Machine-learning estimates, not calculations

film of P63/mmc Ta2GaC (0001) on I4/mcm Ni2B (101) / surrogate r²SCAN+rVV10 / work per unit area to separate the interface into two free surfaces: 5.27 J/m²
I4/mmm TiGa3(112) on P42/nmc ZrO2(100) / surrogate r²SCAN+rVV10 (remark: this method failed a lab check: work of separation) / work per unit area to separate the interface into two free surfaces: 1.3 J/m²
film of Pm-3m PdCu3 (100) on Pm-3m MgPd (100) / surrogate r²SCAN+rVV10 / work per unit area to separate the interface into two free surfaces: 3.22 J/m²
P-3m1 NiTe2(0001) on P63/mcm Sc5Si3(0001) / surrogate r²SCAN+rVV10 / work per unit area to separate the interface into two free surfaces: 2.26 J/m²
P4/mmm TiAl(001) on Pnma TiB(210) / surrogate r²SCAN+rVV10 / work per unit area to separate the interface into two free surfaces: 4.15 J/m²
film of P63/mmc Sm (0001) on I4/mcm Ni2B (101) / surrogate r²SCAN+rVV10 / work per unit area to separate the interface into two free surfaces: 3.78 J/m²
film of Pnma TlAgTe (001) on R-3m Sb2Te3 (0001) / surrogate r²SCAN+rVV10 / work per unit area to separate the interface into two free surfaces: 0.25 J/m²
P4/mbm V3B2(201) on Ia-3 La2O3(110) / surrogate r²SCAN+rVV10 (remark: this method failed a lab check: work of separation) / work per unit area to separate the interface into two free surfaces: 1.85 J/m²
film of P63/mmc Ti2GaC (0001) on Fm-3m Rh2P (111) / surrogate r²SCAN+rVV10 / work per unit area to separate the interface into two free surfaces: 4.44 J/m²
film of Pnma Co2Si (101) on P63/mmc YSF (0001) / surrogate r²SCAN+rVV10 (remark: this method failed a lab check: work of separation) / work per unit area to separate the interface into two free surfaces: 0.94 J/m²
film of P6/mmm LaZn5 (0001) on Fm-3m RbCl (100) / surrogate r²SCAN+rVV10 (remark: this method failed a lab check: work of separation) / work per unit area to separate the interface into two free surfaces: 0.46 J/m²
P42/mnm MgF2(100) on Pnma Ca2Si(001) / surrogate r²SCAN+rVV10 / work per unit area to separate the interface into two free surfaces: 0.77 J/m²